compound; symmetry; theory; result
TiMnV₄Cd₁₀O₁₆; P1̄, No. 2; ML-r2SCAN+U; bulk modulus K 117 GPa
ScAlN₂(100) [Pmc2₁] [wurtzite (11-20)] on C(111) [Fd3̄m]; -; ML-r2SCAN+rVV10 with HSE06 band edges; VBM of ScAlN₂ relative to C -0.80 eV